Estimates, from a fitted model

Columns: ML-estimated band gap [eV]; ML-estimated heat conductivity [W/(cm K)]; ML-estimated formation enthalpy [eV/at.]
O₂SSb₂ = 2.45 0.019 -1.07
BeSe₃Si = 2.99 0.045 -0.73
InKMg₂Se₄ = 2.67 0.015 -1.23
AgAl₀.₃₉Ga₀.₆₁Te₂ = 1.62 0.010 -0.37
AsNaP₄Sn₂Zn₃ = 1.11 0.016 -0.30
Mg₃Zr₀.₁Ti₀.₉O₈B₂ = 3.86 0.042 -3.05
Ge₄Na₄S₁₃SnZn₂ = 2.73 0.010 -0.80
AlTe₂Tl = 1.27 0.0061 -0.52
Mg4Si2H2O9 = 7.60 0.059 -2.85
CoSbClO2 = 2.72 0.019 -1.31
I₃O₁₃RbV₂ = 2.25 0.011 -1.23
DyKO₂ = 5.75 0.051 -3.08
BaCa₂FGaO₄ = 5.52 0.024 -3.18
BaS₀.₀₆Se₀.₉₄ = 3.38 0.035 -2.33
K2Sr2P3ClO9 = 6.64 0.013 -2.87
BrMn₂P₃ = 0.99 0.044 -0.56
Zn2AgBiS4 (Fmm2) = 1.59 0.0070 -0.57
Ba2LaInSeS4 = 2.87 0.008 -2.00
Ba₂GeS₂Te₀.₀₃Se₁.₉₇ = 2.56 0.009 -1.65
RbBa4CrAs6O21 = 3.20 0.017 -2.18
ZnIn2O4 = 3.07 0.12 -1.89
F₁₁O₅Sb₇ = 4.32 0.012 -2.07
Br₆PtRb₂ = 1.81 0.0065 -1.19
TiCu3S3.8O0.2 (P-43m) = 1.74 0.034 -0.81